Values estimated by a neural network for known or invented materials (not first-principles results)

MgHfTa2O8 (C2/c) by ML-hybrid DFT (HSE06) -> optical dielectric constant 4.08
MgNb2O4 (Cc) by ML-DFT (r2SCAN) -> formation enthalpy -2.72 eV atom⁻¹
Ga2AlSbTe6 (P21/c) by ML-hybrid DFT (HSE06) -> predicted energy band gap 1.48 eV
LiMg7Hg7TcO8Te8 (Pm) by ML-hybrid DFT (HSE06) -> predicted energy band gap 0.23 eV
Ca6Pr2Ir2Se2O19 (P1) by ML-DFT (r2SCAN) (remark: without LO-TO splitting) -> highest phonon wavenumber at q = 0 (without LO–TO splitting) 746 cm⁻¹
CaHfN2 (Pna21) by ML-DFT (r2SCAN) -> optical dielectric constant 5.38
amorphous Si55S45 oxide by ML-r2SCAN+rVV10 (remark: a learned potential made the glass) -> gravimetric density 2.52 g/cm3
Ti5Si3 (I4/mcm), Si_Ti–Ti_Si double antisite, charge: 0 by ML-DFT (r2SCAN) -> formation energy of a close antisite pair 3.09 eV
K2CaHf2Se6 (C2/m) by ML-hybrid DFT (HSE06) -> predicted energy band gap 2.23 eV
ScB2 on AlAs(001) by ML-DFT (r2SCAN) -> interfacial energy per unit area (γ_int) 1.11 J/m^2
KErP4O12 (P21) by ML-DFT (r2SCAN) -> optical dielectric constant 2.55
MnZn3InRh17 (Fm-3m) by ML-DFT (r2SCAN) -> predicted energy band gap 0.00 eV
RbOH·3H2O (P21/c), temperature: 300 by ML-DFT (r2SCAN) -> direction-averaged phonon thermal conductivity of the isotopically pure crystal at 300 K from the Boltzmann transport equation with r2SCAN 1.14 W/m-K
Ti (P63/mmc), dilute Ni solute by ML-DFT (r2SCAN) -> E_sol relative to the pure solute element 0.26 eV
KNaThF6 (P-3) by ML-DFT (r2SCAN) -> low-frequency dielectric constant 8.7
Pb2ZrO5 (I4/mmm) by ML-DFT (r2SCAN) -> m_e* 0.46 m0